Machine-learning estimates, not calculations

A Si-on-C antisite defect next to a Bi-for-C substitution in 4H-silicon carbide (space group P6₃mc, No. 186) was studied in ML-HSE06, where its complex binding energy (positive means attraction) for Bi_{C} (q = +2) + Si_{C} (q = +1) → (Bi_{C}–Si_{C}) (q = +3) equals 0.05 eV.